Estimated by a model fitted to DFT

[estimated HSE06] monoclinic zirconia, Cr interstitial neighboring a B dopant on a Zr site: E_bind (Fermi level at the host's own trapped hole's level, positive if bound) = 1.02 eV
[ML-HSE06] beta-silicon nitride, Sn dopant on a Si site neighboring a Si-on-N antisite (remark: shallow levels aren't counted): E(1+/1-) - E_VBM = 2.62 eV
[estimated HSE06] o-hafnium oxide (space group Pca21, No. 29), Sn dopant on a Hf site neighboring an As dopant on an O site (remark: shallow levels aren't counted): E_CBM - E(7+/5+) = 5.33 eV
[surrogate HSE06] α-alumina, vanadium interstitial neighboring a Ca dopant on an Al site (remark: shallow levels aren't counted): E_CBM - E(0/1-) = 1.5 eV
[estimated HSE06] 4H-silicon carbide, vacancy-mediated Nb diffusion on the Si sublattice, 1- charge state: migration barrier = 4.95 eV
[ML-estimated HSE06] CuAu-I ordered InGaAs2, Sn dopant on a Ga site neighboring a Ge dopant on a Ga site, an ordered alloy: E_bind (E_F = E_v + E_g/2, positive if bound) = -0.28 eV
[surrogate HSE06] zinc blende SiGe, Co interstitial neighboring a B dopant on a Ge site, an ordered alloy: E_bind (neutral pair from neutral constituents, positive if bound) = 1.51 eV
[ML-estimated r2SCAN] diamond-cubic silicon, vacancy-mediated Ru diffusion on the Si sublattice, 1+ charge state: migration barrier = 1.7 eV
[ML-estimated HSE06] β-Ga2O3 (space group C2/m), interstitial Mn next to interstitial O (remark: shallow levels aren't counted): E(1+/0) - E_VBM = 2.86 eV
[ML-predicted r2SCAN] SnO (space group P4/nmm), As migration by the vacancy mechanism, tetragonal, on O's site, paired with a vacancy of O, charge -1: migration barrier = 2.17 eV
[estimated r2SCAN] fluorite-type calcium fluoride, vacancy-mediated As diffusion on the F sublattice, 1- charge state: migration barrier = 2.15 eV
[ML-estimated r2SCAN] zinc blende cadmium telluride, vacancy-mediated Nb diffusion on the Cd sublattice, 1- charge state: migration barrier = 1.6 eV
[ML-HSE06] zinc blende gallium antimonide, C interstitial neighboring a Ti dopant on a Ga site: E_bind ((Ti(Ga)-C(i))^• from Ti(Ga)^• + C(i)^×, positive if bound) = 0.43 eV
[surrogate HSE06] wurtzite GaN (space group P63mc), interstitial N next to interstitial Ni: E_bind (n-type limit, E_F = E_c, positive if bound) = 0.97 eV
[surrogate HSE06] diamond-cubic Ge (space group Fd-3m), interstitial Li next to interstitial Li: E_bind (neutral pair from neutral constituents, positive if bound) = 0 eV
[ML-predicted HSE06] α-quartz silica, N interstitial neighboring a Sn dopant on a Si site (remark: shallow levels aren't counted): E(1+/0) - E_VBM = 2.58 eV
[ML-predicted HSE06] zinc blende indium phosphide, Be interstitial neighboring an Al dopant on an In site (remark: shallow levels aren't counted): E(2+/0) - E_VBM = 1.31 eV
[ML-predicted HSE06] alpha-quartz GeO2 (space group P3121), Sb on Ge's site next to Ta on Ge's site: E_bind (n-type limit, E_F = E_c, positive if bound) = 0.65 eV
[ML-predicted HSE06] wurtzite AlN (space group P63mc), As on Al's site next to Mg on Al's site: E_bind ((As(Al)-Mg(Al))′′′ from As(Al)′′ + Mg(Al)′, positive if bound) = -0.72 eV
[ML-estimated HSE06] rutile (titanium dioxide), Nb dopant on a Ti site neighboring a Mg dopant on a Ti site (remark: shallow levels aren't counted): E(1-/2-) - E_VBM = 3.23 eV
[surrogate HSE06] molybdenite (molybdenum disulfide) (space group P63/mmc, No. 194), Cl interstitial neighboring a La dopant on a Mo site (remark: shallow levels aren't counted): E(0/1-) - E_VBM = 1.23 eV
[ML-estimated HSE06] HfZrO4 (HZO) (space group Pc, No. 7), Ge dopant on a Zr site neighboring a Fe dopant on a Zr site, an ordered alloy: E_bind (E_F = E_v + E_g/2, positive if bound) = 0.13 eV
[ML-estimated HSE06] wurtzite zinc oxide (space group P63mc, No. 186), Li interstitial neighboring a Ti dopant on a Zn site: E_bind (n-type limit, E_F = E_c, positive if bound) = -0.36 eV
[ML-HSE06] h-boron nitride, vacant B site neighboring a Zr dopant on a B site: E_bind ((Zr(B)-Va(B))^× from Zr(B)^• + Va(B)′, positive if bound) = 3.59 eV
[ML-predicted HSE06] zinc blende gallium arsenide, interstitial As neighboring a Mn dopant on a Ga site: E_bind (neutral pair from neutral constituents, positive if bound) = 1.59 eV
[ML-predicted HSE06] HfSiO4 (space group I41/amd), interstitial Cl next to interstitial F (remark: shallow levels aren't counted): E(0/1-) - E_VBM = 4.01 eV
[ML-predicted HSE06] ZnSe (space group F-43m), Sn migration by the interstitial mechanism, zinc-blende, charge 0: migration barrier = 0.75 eV